Predictions of a model fitted to DFT for possibly hypothetical materials

We ran ML-r²SCAN with HSE06 band edges on ScIr2/aluminum arsenide (001) (remark: this method failed a lab check) and found that its electron barrier is 0.6 eV.
We ran ML-r²SCAN with HSE06 band edges on IrSn/InGaP2 (001) (remark: this method failed a lab check) and found that its electron barrier is 0.9 eV.
We ran ML-r²SCAN with HSE06 band edges on tantalum disilicide/4H-SiC (000-1) (remark: this method failed a lab check) and found that its electron barrier is 1.4 eV.
We ran ML-r²SCAN with HSE06 band edges on Sc3Si5/N-terminated diamond (001) (remark: this method failed a lab check) and found that its electron barrier is 3.2 eV.
We ran ML-r²SCAN with HSE06 band edges on Hf5Si3/AlGaN2 (0001) (remark: this method failed a lab check) and found that its electron barrier is 0.7 eV.
We ran ML-r²SCAN with HSE06 band edges on yttrium arsenide/c-BN (110) (remark: this method failed a lab check) and found that its electron barrier is 2.5 eV.
We ran ML-r²SCAN with HSE06 band edges on HfGe on SiGe(110) (remark: this method failed a lab check) and found that its electron barrier is 0.6 eV.
We ran ML-r²SCAN with HSE06 band edges on lanthanum hexaboride/silicon (001), with As segregated at the interface (remark: this method failed a lab check) and found that its electron barrier is 0.3 eV.
When ScCu/N-terminated diamond (110) is calculated with ML-r²SCAN with HSE06 band edges (remark: this method failed a lab check), the electron barrier is 2.7 eV.
We ran ML-r²SCAN with HSE06 band edges on HfRu/germanium (110) (remark: this method failed a lab check) and found that its electron barrier is 0.5 eV.
When Pt2Ga3/CdZnTe2 (110) is calculated with ML-r²SCAN with HSE06 band edges (remark: this method failed a lab check), the electron barrier is 0.6 eV.
When BeCu/silicon (001) is calculated with ML-r²SCAN with HSE06 band edges (remark: this method failed a lab check), the electron barrier is 0.5 eV.
We ran ML-r²SCAN with HSE06 band edges on BaSi on SiGe(001) (remark: this method failed a lab check) and found that its electron barrier is 0.6 eV.
We ran ML-r²SCAN with HSE06 band edges on Os on GaN(0001) (remark: this method failed a lab check) and found that its electron barrier is 1.9 eV.
When diruthenium phosphide/silicon (111), with Zn segregated at the interface is calculated with ML-r²SCAN with HSE06 band edges (remark: this method failed a lab check), the electron barrier is 0.6 eV.
When ScNi2Ga/silicon (111), with S segregated at the interface is calculated with ML-r²SCAN with HSE06 band edges (remark: this method failed a lab check), the electron barrier is 0.3 eV.
We ran ML-r²SCAN with HSE06 band edges on yttrium antimonide/indium arsenide (110) (remark: this method failed a lab check) and found that its electron barrier is -0.5 eV.
When Hf3Rh5/germanium (111) is calculated with ML-r²SCAN with HSE06 band edges (remark: this method failed a lab check), the electron barrier is 0.6 eV.
We ran ML-r²SCAN with HSE06 band edges on IrSi on Ge(111) (remark: this method failed a lab check) and found that its electron barrier is 0.7 eV.
We ran ML-r²SCAN with HSE06 band edges on Cu2As/zinc oxide (10-10) (remark: this method failed a lab check) and found that its electron barrier is 0.2 eV.
We ran ML-r²SCAN with HSE06 band edges on Pd2Si on AlGaN2(0001) (remark: this method failed a lab check) and found that its electron barrier is 1.9 eV.
When Zr3Si2/SiGe (001) is calculated with ML-r²SCAN with HSE06 band edges (remark: this method failed a lab check), the electron barrier is 0.5 eV.
We ran ML-r²SCAN with HSE06 band edges on YB12 on 6H-SiC(000-1) (remark: this method failed a lab check) and found that its electron barrier is 1.8 eV.
We ran ML-r²SCAN with HSE06 band edges on Sc3CoC4/zinc sulfide (001) (remark: this method failed a lab check) and found that its electron barrier is 0.8 eV.
We ran ML-r²SCAN with HSE06 band edges on NbIr/silicon (111), with O segregated at the interface (remark: this method failed a lab check) and found that its electron barrier is 0.5 eV.
We ran ML-r²SCAN with HSE06 band edges on nickel antimonide/SiGe (110) (remark: this method failed a lab check) and found that its electron barrier is 0.7 eV.
We ran ML-r²SCAN with HSE06 band edges on Cu3Se2/SiGe (110) (remark: this method failed a lab check) and found that its electron barrier is 0.7 eV.
We ran ML-r²SCAN with HSE06 band edges on HfPt3 on ZnTe(001) (remark: this method failed a lab check) and found that its electron barrier is 1.3 eV.
When lanthanum dicarbide/In2AsP (110) is calculated with ML-r²SCAN with HSE06 band edges (remark: this method failed a lab check), the electron barrier is -0.3 eV.
When HfSi2 on diamond(110) is calculated with ML-r²SCAN with HSE06 band edges (remark: this method failed a lab check), the electron barrier is 4.2 eV.
When LaGa2/indium arsenide (110) is calculated with ML-r²SCAN with HSE06 band edges (remark: this method failed a lab check), the electron barrier is -0.6 eV.
When VRh3/aluminum nitride (0001) is calculated with ML-r²SCAN with HSE06 band edges (remark: this method failed a lab check), the electron barrier is 3.3 eV.